- CaCu3MnP3O12 (R-3), (10-11) surface: ML-DFT (r2SCAN) ΔE_ads(H2O) at the r²SCAN level -1.17 eV